Rough figures, taken from calculations and perturbed at random.

Approximate HSE06 puts the [0 0 1] migration barrier for interstitial Fe (Feᵢ) diffusion in α-quartz silicon(IV) oxide (charge state +2, unpaired electrons: 4) at about 0.34 eV.
Approximate r2SCAN puts the ΔE_seg (Si₀.₅Ge₀.₅ bulk → interface) for interstitial bromine at the interface of Si₀.₅Ge₀.₅ grown on (111)-oriented silicon (sheet concentration of 0.65×10¹⁴ atoms/cm²) (remark: another sort of site lies lower; the alloy is an ordered stand-in) at about 0.03 eV.
Note on Ca on Ga's site next to a vacancy of N in wurtzite GaN (P63mc): energy of the lowest-lying structure found with net charge +2 and pair distance 3.74 Å, referenced to the closest pair with approximate r2SCAN is about 1.16 eV.
[approximate HSE06] The complex binding energy (energy cost of separating the pair) for (Ga_Al–Si_Al)¹⁺ formed from Ga_Al⁰ + Si_Al¹⁺ for a pair made of a Ga substitutional on Al and a Si substitutional on Al (Ga_Al–Si_Al) in theta-aluminum(III) oxide (C2/m, no. 12) is about 0.1 eV.
For a pair made of a Mg substitutional on Hf and a Sc substitutional on Hf (Mg_Hf–Sc_Hf) in ordered Hf₀.₅Zr₀.₅O₂ (Pc, no. 7, compositionally ordered alloy) (remark: the host may rearrange around Mg_Hf–Sc_Hf(0); the host may rearrange around Mg_Hf(0)), approximate HSE06 gives the complex binding energy (energy cost of separating the pair) for neutral defects as about 1.0 eV.
System: Zr on La's site next to interstitial O in hexagonal La2O3 (P-3m1); functional: approximate PBE0; complex binding energy (energy cost of separating the pair) for (Zr_La–Oᵢ)¹⁺ formed from Zr_La¹⁺ + Oᵢ⁰: 0.21 eV.
Q: What is the approximate r2SCAN energy of the lowest-lying structure found with net charge +1 and pair distance 4.31 Å, referenced to the closest pair for a pair made of a Zn substitutional on In and an O-site vacancy (Zn_In–V_O) in c-diindium trioxide? A: about 0.8 eV.
If approximate HSE06 + spin-orbit coupling is used for an In₀.₂₅Al₀.₇₅N/AlN heterostructure, coherently strained to (0001)-oriented GaN (remark: this method failed a lab check: barrier for holes), the resulting VBO (first layer − the second layer) is about 0.4 eV.
Based on approximate HSE06, the complex binding energy (energy cost of separating the pair) for neutral defects for a pair made of a Ge substitutional on Y and an O-site vacancy (Ge_Y–V_O) in cubic yttrium sesquioxide is estimated at about 2.1 eV.
Result for the KF(100)/AlGa₃N₄(010) [wurtzite (11-20)] heterointerface, approximate r²SCAN+rVV10 with HSE06 band edges level, CBO (film − the substrate): 0.46 eV.
Here the ΔE_seg (In₀.₅Ga₀.₅P bulk → interface) for Cd in place of Ga or In at the interface of In0.5Ga0.5P on GaAs(001) (1.56×10¹⁴ per cm²) is given by approximate r2SCAN as about -0.09 eV.
